Approximate values from a learned model:

amorphous B74Cu21Zn5 oxide by ML-r2SCAN+rVV10 (remark: a learned potential made the glass) → Young's modulus 45.2 GPa
amorphous In0.58Y0.32Zn0.06Ga0.04O1.47 by ML-r2SCAN+rVV10 (remark: a learned potential made the glass) → Young's modulus 107 GPa
amorphous W0.43P0.36Ti0.21O2.61 by ML-r2SCAN+rVV10 (remark: a learned potential made the glass) → Young's modulus 46.9 GPa
amorphous Se0.49Sb0.29Te0.22 by ML-r2SCAN+rVV10 (remark: a learned potential made the glass) → Young's modulus 19.5 GPa
amorphous Zr0.43Al0.21Ta0.19Hf0.17O1.99 by ML-r2SCAN+rVV10 (remark: a learned potential made the glass) → Young's modulus 133 GPa
amorphous As0.62Ge0.22Te0.16 by ML-r2SCAN+rVV10 (remark: a learned potential made the glass) → Young's modulus 32.6 GPa
amorphous Ga45Co22N33 by ML-DFT (r2SCAN) (remark: a learned potential made the glass; the modulus is about 15% above a fully relaxed glass's) → Young's modulus 115 GPa
amorphous Zr0.71Al0.19Ta0.1O1.96 by ML-r2SCAN+rVV10 (remark: a learned potential made the glass) → Young's modulus 138 GPa
amorphous Sb71Si20In9 oxide by ML-r2SCAN+rVV10 (remark: a learned potential made the glass) → Young's modulus 71 GPa
amorphous HfZrTiOx (Hf:Zr:Ti = 67:18:15) by ML-r2SCAN+rVV10 (remark: a learned potential made the glass) → Young's modulus 145 GPa
amorphous Al0.37Ge0.29B0.2Hf0.14O1.71 by ML-r2SCAN+rVV10 (remark: a learned potential made the glass) → Young's modulus 97 GPa
amorphous In0.6Si0.24Sn0.16O1.7 by ML-r2SCAN+rVV10 (remark: a learned potential made the glass) → Young's modulus 99 GPa
amorphous phosphorus strontium oxynitride (P0.67Sr0.33O1.385N0.414) by ML-r2SCAN+rVV10 (remark: a learned potential made the glass) → Young's modulus 62 GPa
Fe0.53B0.18Co0.17Ni0.12 glass by ML-DFT (r2SCAN) (remark: a learned potential made the glass; the modulus is about 15% above a fully relaxed glass's) → Young's modulus 165 GPa
Ta0.84Hf0.16 glass by ML-DFT (r2SCAN) (remark: a learned potential made the glass; the modulus is about 15% above a fully relaxed glass's) → Young's modulus 123 GPa
amorphous PbMgOx (Pb:Mg = 70:30) by ML-r2SCAN+rVV10 (remark: a learned potential made the glass) → Young's modulus 40.4 GPa